{"formula": "GaZn2Rh4Pt", "sg": "P4/mmm", "xc": "ML-r2SCAN", "elastic tensor component C11 [GPa]": 346}
{"formula": "Au4Zn4Fe3", "sg": "Immm", "xc": "ML-r2SCAN", "elastic tensor component C11 [GPa]": 177}
{"formula": "Y5PTe4", "sg": "I4/m", "xc": "ML-r2SCAN", "elastic tensor component C11 [GPa]": 122}
{"formula": "Bi2AgBa3O9", "sg": "P-4m2", "xc": "ML-r²SCAN+U", "elastic tensor component C11 [GPa]": 181}
{"formula": "AgGdO2", "sg": "R-3m", "xc": "ML-r2SCAN", "elastic tensor component C11 [GPa]": 167}
{"formula": "Al3AgSc3Ge2", "sg": "P-62m", "xc": "ML-r2SCAN", "elastic tensor component C11 [GPa]": 155}
{"formula": "Ga3Pb3Ge3O14", "sg": "Amm2", "xc": "ML-r2SCAN", "elastic tensor component C11 [GPa]": 164}
{"formula": "MgBa5Cl12", "sg": "R-3m", "xc": "ML-r²SCAN+rVV10", "elastic tensor component C11 [GPa]": 52}
{"formula": "Ir4PrB4", "sg": "P4_2/n", "xc": "ML-r2SCAN", "elastic tensor component C11 [GPa]": 331}
{"formula": "Al2NaHf2", "sg": "P4/mbm", "xc": "ML-r2SCAN", "elastic tensor component C11 [GPa]": 143}
{"formula": "TiNpAs2Se2", "sg": "Imm2", "xc": "ML-r2SCAN", "elastic tensor component C11 [GPa]": 166}
{"formula": "Rh2Ba6Te", "sg": "P-31m", "xc": "ML-r2SCAN", "elastic tensor component C11 [GPa]": 26}
{"formula": "Ir12Ru4Tb", "sg": "Ibam", "xc": "ML-r2SCAN", "elastic tensor component C11 [GPa]": 546}
{"formula": "Ir5Zn7", "sg": "I4mm", "xc": "ML-r2SCAN", "elastic tensor component C11 [GPa]": 306}
{"formula": "Ni2Mg5Y", "sg": "Immm", "xc": "ML-r2SCAN", "elastic tensor component C11 [GPa]": 77}
{"formula": "Rb2ZrPF9", "sg": "Pm", "xc": "ML-r2SCAN", "elastic tensor component C11 [GPa]": 40}
{"formula": "ordered YAgSn0.4Ge0.6", "sg": "P-62m", "xc": "ML-r2SCAN", "elastic tensor component C11 [GPa]": 147}
{"formula": "Sr2Au2Ga", "sg": "C2/c", "xc": "ML-r2SCAN", "elastic tensor component C11 [GPa]": 73}
{"formula": "GaAgLa2Te5", "sg": "Cmc2_1", "xc": "ML-r2SCAN", "elastic tensor component C11 [GPa]": 85}
{"formula": "Al2MgGe2", "sg": "P4/mbm", "xc": "ML-r2SCAN", "elastic tensor component C11 [GPa]": 114}
{"formula": "Rh4SnCu3CdAl", "sg": "P31m", "xc": "ML-r2SCAN", "elastic tensor component C11 [GPa]": 274}
{"formula": "Ti3SiC", "sg": "Cmcm", "xc": "ML-r2SCAN", "elastic tensor component C11 [GPa]": 301}
{"formula": "ZnNbTi3", "sg": "C2/m", "xc": "ML-r2SCAN", "elastic tensor component C11 [GPa]": 181}
{"formula": "MgTb2", "sg": "I4/mmm", "xc": "ML-r2SCAN", "elastic tensor component C11 [GPa]": 64}